1. zinc telluride (ZnTe) [Pnma], zinc-site magnesium (MgZn), growth conditions giving the lowest defect formation energy: ML-r²SCAN+rVV10 with HSE06 band edges (remark: further charges may be stable) formation energy in the -1 charge state with the Fermi level at the valence band maximum 2.27 eV